Rough figures, taken from calculations and perturbed at random

{"formula": "o-HfO2", "sg": "Pca2_1", "case": "(Ta_Hf + N_O) complex", "xc": "approximate HSE06", "complex binding energy (neutral defects, energy released on pairing) [eV]": 3.61}
{"formula": "wurtzite AlN", "sg": "P6_3mc", "case": "(Ca_Al + Be_Al) complex", "xc": "approximate HSE06", "complex binding energy (Be_Al⁻ + Ca_Al⁰ ⇌ (Be_Al–Ca_Al)⁻, energy released on pairing) [eV]": 0.39}
{"formula": "wurtzite GaN", "case": "(Zn_Ga + Li_Ga) complex", "xc": "approximate HSE06", "remark": "the host may rearrange around Li_Ga–Zn_Ga(+1); a lower state of Li_Ga–Zn_Ga(+1) may be missing", "complex binding energy (Li_Ga⁺ + Zn_Ga⁰ ⇌ (Li_Ga–Zn_Ga)⁺, energy released on pairing) [eV]": 1.68}
{"formula": "A-La2O3", "case": "(Sr_La + F_O) complex", "xc": "approximate HSE06", "remark": "a level of F_O(0) may be missing", "complex binding energy (neutral defects, energy released on pairing) [eV]": 3.76}
{"formula": "β-Si3N4", "case": "(V_Si + Hf_Si) complex", "xc": "approximate HSE06", "remark": "Hf_Si–v_Si(-4) may not be converged; Hf_Si–v_Si can rearrange into a lower defect; v_Si(-4) may not be converged; v_Si can rearrange into a lower defect", "complex binding energy (Hf_Si⁰ + V_Si⁴⁻ ⇌ (Hf_Si–V_Si)⁴⁻, energy released on pairing) [eV]": 2.41}
{"formula": "molybdenite (MoS2)", "sg": "P6_3/mmc", "case": "(V_S + Nb_Mo) complex", "xc": "approximate HSE06", "complex binding energy (Nb_Mo⁻ + V_S⁰ ⇌ (Nb_Mo–V_S)⁻, energy released on pairing) [eV]": 0.18}
{"formula": "ZnGaInO4", "sg": "P2/m", "case": "(O_i + H_i) complex, atomically ordered alloy", "xc": "approximate HSE06", "complex binding energy (H_i⁺ + O_i⁺ ⇌ (H_i–O_i)²⁺, energy released on pairing) [eV]": -0.46}
{"formula": "beta-Ga2O3", "sg": "C2/m", "case": "(Mg_Ga + Be_Ga) complex", "xc": "approximate HSE06", "complex binding energy (Fermi energy at the conduction band edge, energy released on pairing) [eV]": -0.77}
{"formula": "alpha-quartz SiO2", "sg": "P3221", "case": "C on O's site next to N on O's site", "xc": "approximate HSE06", "remark": "C_O–N_O(-1) has rearranged away from the named sites; C_O–N_O(-1) may not be converged", "complex binding energy (C_O⁰ + N_O⁻ ⇌ (C_O–N_O)⁻, energy released on pairing) [eV]": 1.04}
{"formula": "zinc-blende GaAs", "case": "(Zn_Ga + N_As) complex", "xc": "approximate HSE06", "complex binding energy (Fermi energy at mid-gap, energy released on pairing) [eV]": 0.2}
{"formula": "zinc-blende Si0.5Ge0.5", "case": "(V_Si + V_Si) complex, atomically ordered alloy", "xc": "approximate HSE06", "remark": "v_Si–v_Si(+1) can rearrange into a lower defect; v_Si–v_Si can rearrange into a lower defect", "complex binding energy (V_Si⁰ + V_Si⁺ ⇌ (V_Si–V_Si)⁺, energy released on pairing) [eV]": 1}
{"formula": "β-SiC", "case": "(B_C + B_C) complex", "xc": "approximate HSE06", "complex binding energy (B_C⁻ + B_C⁰ ⇌ (B_C–B_C)⁻, energy released on pairing) [eV]": 0.15}
{"formula": "alpha-Al2O3", "case": "(Mg_Al + Ga_Al) complex", "xc": "approximate HSE06", "complex binding energy (Ga_Al⁰ + Mg_Al⁻ ⇌ (Ga_Al–Mg_Al)⁻, energy released on pairing) [eV]": 0.13}
{"formula": "monoclinic ZrO2", "sg": "P21/c", "case": "Cl on O's site next to Hf on Zr's site", "xc": "approximate HSE06", "complex binding energy (Cl_O⁺ + Hf_Zr⁰ ⇌ (Cl_O–Hf_Zr)⁺, energy released on pairing) [eV]": -0.16}
{"formula": "hafnon (HfSiO4)", "case": "(Y_Hf + Ti_Hf) complex", "xc": "approximate HSE06", "complex binding energy (Fermi energy at mid-gap, energy released on pairing) [eV]": 0.05}